{"formula": "Bi2CuY", "sg": "P4/nmm", "xc": "ML-HSE06", "estimated bandgap energy [eV]": 0.0}
{"formula": "Gd2CF2", "sg": "P-3m1", "xc": "ML-r2SCAN", "ΔH_f [eV per atom]": -2.6}
{"formula": "1L-SnSe2/AuAl2 (111) interface", "xc": "ML-r²SCAN+rVV10 with HSE06 band edges", "remark": "this method failed a lab check", "n-type Schottky barrier [eV]": 0.1}
{"formula": "amorphous Ge16Se59Te25", "xc": "ML-r2SCAN", "remark": "a learned potential made the glass", "dielectric constant κ (static)": 13}
{"formula": "Zn0.4375Hg0.5625S0.5625Se0.4375/AlP0.9375As0.0625 heterostructure, coherently strained to (001)-oriented AlSb", "xc": "ML-HSE06 + SOC", "remark": "this method failed a lab check", "conduction band lineup (second layer measured from the first layer) [eV]": 0.7}
{"formula": "Ba5Bi10Pd12S3", "sg": "P4/mmm", "xc": "ML-r2SCAN", "bulk modulus [GPa]": 68}
{"formula": "Zn5Te3Se2O20", "sg": "Pbam", "case": "(010) surface plane", "xc": "ML-r2SCAN", "ionization potential (IP) [eV]": 7.8}
{"formula": "Mo2W5V5", "sg": "C2/m", "xc": "ML-r2SCAN", "estimated bandgap energy [eV]": 0.0}
{"formula": "hexagonal Nb3Se4 (10-10)/wurtz-kesterite Ag2ZnSiS4 (010)", "xc": "ML-r²SCAN+rVV10", "remark": "this method failed a lab check", "ideal work of separation [J/m2]": 0.9}
{"formula": "AlCu2BiS4", "sg": "I-42m", "case": "vacancy on the Al sublattice", "xc": "ML-HSE06", "remark": "further charges may be stable", "E(0/-) - E_VBM [eV]": 0.3}
{"formula": "Li5AsO5", "sg": "C2/m", "case": "Cl-for-O substitution, in the growth that favours it most", "xc": "ML-r²SCAN with HSE06 band edges", "remark": "further charges may be stable", "formation energy (E_F = E_g/2) [eV]": 2.1}
{"formula": "non-crystalline 64SiO2·36TiO2", "xc": "ML-r²SCAN+rVV10", "remark": "a learned potential made the glass", "density [g/cc]": 2.6}